Output of a DFT surrogate for possibly hypothetical materials (not first-principles results).

formula & theory & remark & hole barrier from the first layer into the second [eV] \\
\hline
interface of gallium antimonide with Al0.875In0.125Sb on GaSb(001) & ML-HSE06 + SOC & this method failed a lab check & 0.34 \\
interface of Al0.625Ga0.375As0.1875Sb0.8125 with Al0.75In0.25Sb on InAs0.5625P0.4375(110) & ML-HSE06 + SOC & this method failed a lab check & -0.21 \\
Hg0.5625Zn0.4375Te/Cd0.5Mg0.5Te on CdTe(001) & ML-HSE06 + SOC & this method failed a lab check & 0.68 \\
interface of Mg0.1875Zn0.8125Se with Ga0.625In0.375P on GaAs(001) & ML-HSE06 + SOC & this method failed a lab check & -0.59 \\
interface of cadmium sulfide with Al0.1875In0.8125As on GaSb(001) & ML-HSE06 + SOC & this method failed a lab check & -1.14 \\
Ge/Si0.9375Sn0.0625 on GaAs(001) & ML-HSE06 + SOC & this method failed a lab check & 0.52 \\
interface of Al0.0625Ga0.9375P0.625Sb0.375 with aluminum phosphide on GaAs0.8125P0.1875(110) & ML-HSE06 + SOC & this method failed a lab check & 1.29 \\
interface of GaP0.0625As0.9375 with Ga0.9375In0.0625As on GaAs(001) & ML-HSE06 + SOC & this method failed a lab check & -0.05 \\